Estimated by a model fitted to DFT

An O_Hf-O_Hf pair in monoclinic HfO₂ was studied in ML-HSE06 (remark: shallow levels aren't counted), where its trap level Et − Ev (-2/-3) equals 3.67 eV.